Estimates for ideal, clean interfaces

We ran surrogate r2SCAN+rVV10 on VP(10-10) deposited on YSi(010) and found that its work of separation is 2 J/m². When PdGa(110) deposited on Pt(100) is calculated with surrogate r2SCAN+rVV10, the work of separation is 4.4 J/m². We ran surrogate r2SCAN+rVV10 on RhTe(10-11) deposited on SrO2(001) (remark: this method failed a lab check: work of separation) and found that its work of separation is 0.5 J/m². When Pm-3m PrCd(100) on Cmc21 HfGeTe4(010) is calculated with surrogate r2SCAN+rVV10 (remark: this method failed a lab check: work of separation), the work of separation is 1.8 J/m². We ran surrogate r2SCAN+rVV10 on Au(111) deposited on CuGaS2(110) (remark: this method failed a lab check: work of separation) and found that its work of separation is 0.9 J/m². We ran surrogate r2SCAN+rVV10 on R-3m PdCoO2(01-12) on P212121 BaSiO3(001) (remark: this method failed a lab check: work of separation) and found that its work of separation is 0.8 J/m². We ran surrogate r2SCAN+rVV10 on the rock salt-type ZrN(110)/Pb(001) interface (remark: this method has passed no lab check, and failed one on pairs that react) and found that its work of separation is 1.8 J/m². When YB12(110) deposited on CoSn2(101) is calculated with surrogate r2SCAN+rVV10, the work of separation is 2.3 J/m². When Ag2F(01-11) deposited on Ni(100) is calculated with surrogate r2SCAN+rVV10, the work of separation is 2.3 J/m². When β-Co(100) deposited on YCu5(0001) is calculated with surrogate r2SCAN+rVV10, the work of separation is 3.9 J/m². We ran surrogate r2SCAN+rVV10 on Pm-3m PrCd(100) on P63/mmc WSe2(0001) (remark: this method failed a lab check: work of separation) and found that its work of separation is 1.1 J/m². When Co2MnAl(110) deposited on Bi2O2Se(112) is calculated with surrogate r2SCAN+rVV10 (remark: this method failed a lab check: work of separation), the work of separation is 1.5 J/m². When LaPt2(110) deposited on LaCuO3(10-14) is calculated with surrogate r2SCAN+rVV10, the work of separation is 3.9 J/m². We ran surrogate r2SCAN+rVV10 on Pm-3m YAg(110) on Pnma BaI2(100) (remark: this method failed a lab check: work of separation) and found that its work of separation is 0.7 J/m². We ran surrogate r2SCAN+rVV10 on IrSi(011) deposited on Pd3S(001) and found that its work of separation is 2.7 J/m². We ran surrogate r2SCAN+rVV10 on Ir(111) deposited on DyH2(111) and found that its work of separation is 3.7 J/m².